| Formula | Space group | Method | Remark | Highest Γ-point phonon frequency [1/cm] |
|---|---|---|---|---|
| La₂P₃N₇ | C2/c, No. 15 | ML-DFT-r2SCAN | without LO-TO splitting | 1133 |